Estimates for ideal, clean interfaces

Crystal, Method, Ideal work of separation (W_sep) [J/m2]
Pt3Si(11-1)/YB2(10-11) interface, ML-estimated r2SCAN+rVV10, 3.51
Im-3m Na(111) on P63/mmc Ti3Al(0001), ML-estimated r2SCAN+rVV10, 1.28